Estimates, from a fitted model

Columns: ML-estimated band gap [eV]; ML-estimated thermal conductivity [W/(m K)]
DySeBiO2: 1.16 1.7
K2Al0.3In2.7AgSe6: 1.82 0.57
Nd0.6Gd0.4CoO3: 1.28 3.6
Te0.21Se0.79: 1.43 1.2
Mo3InRbO8: 1.47 3.9
ZnSr2As2: 1.30 1.5
Na4CaGe2S6: 3.10 1.2
Sr8.007Si2.043Bi7.949Se9.36O14.64: 1.45 0.9
PbV0.2P0.8S3: 1.63 0.72
Ag0.12CaNa0.88P: 1.81 2.1
P2Sn: 0.88 15
Ti3SmP4O12: 2.47 2.8
FeTiCl6: 1.86 1.1
Cs3CeI6: 2.82 0.48
P21/c Cs4MoSe3.95S0.05HO0.5: 1.80 0.57
La0.5CaY0.5AgTe3: 1.39 0.74
SnCdTl2Se4: 1.21 0.49
Sr0.15Ba0.85Sc3AgS6: 1.89 1.5
La2Cr3O12: 2.73 2.4
Hg7.5As4Br0.1Cl5.9: 1.80 0.53
NbH4Ag0.25C2.75N2F6: 2.75 1.5
Mg2CuCdS4: 2.68 2.7
ZnEuPO: 1.20 2.9
Rh(SbS2)2: 1.01 1.9